Values estimated by a neural network for possibly hypothetical materials (not simulated directly).

Crystal  Symmetry  System  Theory  Remark  Result
triclinic Mg4Sn3GeTe9S3  P1, triclinic  T = 300 K  ML-r²SCAN+rVV10  -  isotopically pure lattice thermal conductivity 1.84 W/m-K
cubic Ir3S4  Fd-3m, cubic  (100) facet  ML-r2SCAN  -  ΔE_O* (r2SCAN) 1.17 eV
orthorhombic RbK2CrO4  Fmm2, orthorhombic  -  ML-r²SCAN+U  -  hole effective mass 13.2 m₀
orthorhombic K2PdO2  Immm, orthorhombic  (101) facet, from the bulk band edges  ML-r2SCAN  -  IP 2.25 eV
Tc3Ti/amorphous ZrO2 interface  -  -  ML-r2SCAN  a learned potential made the glass  unrelaxed work of separation 3.21 J m-2
tetragonal MgRu4Sn6  I-42m, tetragonal  one ruthenium and one tin atom with their lattice sites swapped, charge: 0  ML-r2SCAN  -  antisite pair formation energy (nearby sites) 2.40 eV
hexagonal Cu  P63/mmc, hexagonal  Sb as a dilute alloying solute  ML-r2SCAN  -  solution energy referenced to the solute's elemental chemical potential 0.76 eV
Ba2RuTaO6  Fm-3m  -  ML-r2SCAN  -  bulk modulus B_0 186 GPa
hexagonal Y3Mg3AgAu2  P-62m, hexagonal  (30-31) facet  ML-r2SCAN  -  specific surface energy 1.11 J m-2
monoclinic Ge4Se3S  P2/c, monoclinic  (001) facet, from the bulk band edges  ML-HSE06  -  IP 4.67 eV
orthorhombic KLiI2  Pmmn, orthorhombic  -  ML-r²SCANh  -  formation energy from the elements -1.56 eV atom⁻¹
1L WSi2N4 in contact with NbC(100)  -  -  ML-r²SCAN+rVV10  -  unrelaxed work of separation W_sep 0.43 J m-2
tetragonal CaZn2CuAg17Au17  I-4, tetragonal  -  ML-r2SCAN  -  plasma frequency 5.64 eV
monoclinic Mn2Ge8Pd3Ru3  C2/m, monoclinic  -  ML-r²SCAN+rVV10  -  rigidity modulus 66 GPa
tetragonal SrMg2InSi  I4mm, tetragonal  -  ML-r2SCAN  -  rigidity modulus 35.6 GPa
amorphous CoTaBP (atomic ratio Co:Ta:B:P = 45:8:15:32)  -  -  ML-r2SCAN  a learned potential made the glass; the modulus is about 15% above a fully relaxed glass's  E-modulus 175 GPa
Au3In/AlAs(110) stack  -  -  ML-r2SCAN  -  interface energy 0.55 J m-2
tetragonal Na2AgY3S6  P4/ncc, tetragonal  V(Ag)^×, silver chemical potential at its upper limit  ML-r²SCAN+rVV10  -  E_form 0.86 eV
orthorhombic BaZnMnSnO6  Cmce, orthorhombic  -  ML-r²SCAN+U  -  predicted bandgap energy 2.10 eV
triclinic C8H10N4O4  P-1, triclinic  (010) facet, from the bulk band edges  ML-r²SCAN+rVV10  -  IP 5.88 eV
tetragonal MgMnSe2  I-4, tetragonal  -  ML-HSE06  -  predicted bandgap energy 3.49 eV
monoclinic Na2PdO3  C2/c, monoclinic  T = 300 K  ML-r2SCAN  -  isotopically pure lattice thermal conductivity 11.0 W/m-K
amorphous Al–Si–Mg–O (17.7 at.% Al, 17.3 at.% Si, 1.8 at.% Mg and 63.1 at.% O)  -  -  an ML model of a learned potential  -  density 2.51 g cm⁻³
CuZn(110)/KCl(001) (rock salt type)  -  -  ML-r²SCAN+rVV10  this method failed a lab check  interfacial work of separation 0.29 J m-2
monoclinic NdSiSn  P2/c, monoclinic  (010) facet  ML-RPBE  -  adsorption energy of CO calculated with the RPBE functional -0.50 eV
cubic GaP  F-43m, cubic  Mg(Ga)  ML-HSE06  further charges may be stable  trap level E_t − E_v (0/-1) 0.05 eV
amorphous Si–B–Sc–Hf–O (14.9 at.% Si, 9.1 at.% B, 8.7 at.% Sc, 3.6 at.% Hf and 63.7 at.% O)  -  -  ML-r²SCAN+rVV10  a learned potential made the glass  density 3.26 g cm⁻³
orthorhombic NiPd3As2  Ibam, orthorhombic  -  ML-r2SCAN  -  formation energy from the elements -0.33 eV atom⁻¹
cubic Nb  Im-3m, cubic  Cu as a dilute alloying solute  ML-r2SCAN  -  solution energy referenced to the solute's elemental chemical potential 0.46 eV
tetragonal PtSe2  P-421m, tetragonal  T = 300 K  ML-r²SCAN+rVV10  -  isotopically pure lattice thermal conductivity 28.0 W/m-K
Ba7VGa7Bi14As  P2  -  ML-r²SCAN+rVV10  -  bulk modulus B_0 38.3 GPa
RhTe/Si(111) stack, with Er segregated at the interface  -  -  ML-r²SCAN with HSE06 band edges  this method failed a lab check; 4f levels left out  electron injection barrier 0.39 eV